Estimates, from a fitted model

Columns: ML-estimated formation enthalpy per atom [eV atom⁻¹]; ML-estimated thermal conductivity [W/(cm K)]; ML-estimated atomic volume [Å³]; ML-estimated Young's modulus E [GPa]
LuBr₃: -2.1 0.0148 33.2 24.0
Al₂Ge₃: -0.05 0.204 19.58 91
Pt₀.₁₄₇₄Sn₀.₈₄Pd₂.₃₀₈₆Au₀.₇₀₄ (Pm3̄m): -0.42 0.277 16.05 132
AgIO₂F₂ (Cmcm): -0.8 0.00417 15.78 26.1
NdNb3S9 (P21/m): -1.3 0.0132 20.2 88
OsMo: -0.01 0.472 14.66 382
S₃Bi: -0.26 0.0145 23.8 44.5
TbPd₂Br₃Cl₄: -1.3 0.0107 27.3 20.8
LiK₂NO₃: -1.3 0.0126 16.26 30.9
KEuO₂ (R3̄m): -2.8 0.0422 16.80 105
CsFe(SO₄)₂: -1.8 0.0293 15.05 59
EuGe₄: -0.39 0.102 21.4 89
Rb₃PtF₅: -2.4 0.0100 19.34 33.0
KAlH₂CO₅: -2.1 0.0188 10.66 71
RbYCl4 (P-6): -2.5 0.0109 30.1 22.7
PtF₂: -1.2 0.091 13.64 64
Rb₂Ir(HS)₆: -0.55 0.0096 18.90 21.0
Mn₃Os: -0.07 0.146 12.99 250
Fe0.99S0.2O0.8: -1.2 0.0361 11.40 133
LaYS₃: -2.4 0.0155 23.9 85
Ag₂O₇PbTm₂Zn: -2.0 0.0145 13.84 104
Sr₃Cu₂ (R3̄): -0.08 0.108 34.2 23.8
ZnO₀.₀₄S₀.₉₆: -1.1 0.098 19.49 88
Ag3SbSe3: -0.18 0.00258 24.0 18.4
Li2AsF5: -2.6 0.0135 12.85 30.7
Si₂O: -1.1 0.206 16.45 109
Cs2SeI6: -0.77 0.00416 42.6 14.6
YbGaO3: -3.0 0.060 11.23 231
LiCdAs: -0.55 0.0437 20.2 81
Bi₃Ir: -0.13 0.0233 27.7 84
SiB₂O₅: -2.9 0.101 10.45 165
CaAlZrO4F: -3.7 0.0370 12.34 172